# Values estimated by a neural network for known or invented materials (not first-principles results)

RbAlGe3Te5O20 [C2/c] | ML-r²SCAN | longitudinal wave speed cL 5.24 km/s
Ba2Li15Au3O10 [P3c1] | ML-r²SCAN | longitudinal wave speed cL 4.92 km/s